Estimates, from a fitted model

Columns: ML-estimated band gap [eV]; ML-estimated volume per atom [Å³/atom]; ML-estimated formation enthalpy [eV/atom]
F7MnNZn3 | 4.8, 11.89, -2.3
Ca3.6La0.4Bi3 (I-43d, cubic) | 0.33, 32.3, -1.0
Al2Bi3Te7I | 0.66, 33.3, -0.37
Li1.92Ba0.08B3PO8 | 8.0, 9.64, -2.7
CdGa0.2In0.8PTe | 1.3, 28.5, -0.40
KNa3Sn3CoO6 | 2.1, 17.60, -1.6
KNdO2 | 5.1, 17.65, -2.9
potassium tetrahydridozincate | 5.0, 16.87, -0.31
Zn0.91Hg0.09Se | 2.0, 23.1, -0.79
Mn0.31Cd0.69Se | 2.2, 27.2, -0.74
In9La3S18Sc4Se6 | 1.4, 23.1, -1.4
calcium phosphide | 1.7, 27.0, -1.3
Ge3NaO8Rb3 (P4/nbm, tetragonal) | 4.9, 16.98, -2.0
Au10Bi4S13Zn2 (I-43m, cubic) | 1.4, 22.2, -0.23
Sr0.02Ca1.98BeP2 | 1.8, 20.6, -1.1
Hg2Lu2Sc2SeTe7 | 0.71, 29.9, -1.1
AsClO | 4.2, 21.5, -1.1
Ba2.95Be0.05Ag2S4 | 2.6, 26.5, -1.6
Al0.63Te0.37C | 2.5, 15.04, -0.06
Zn0.2Mn0.8Pr2Se4 | 1.5, 24.8, -1.8
BiGdMo2O9 | 3.0, 14.55, -2.3
Cd0.67Zn0.33S0.5Se0.5 | 2.3, 24.7, -0.8
KS4Si2 | 3.6, 24.5, -1.1
Bi0.7Te0.3MnVO5 | 1.9, 13.83, -2.0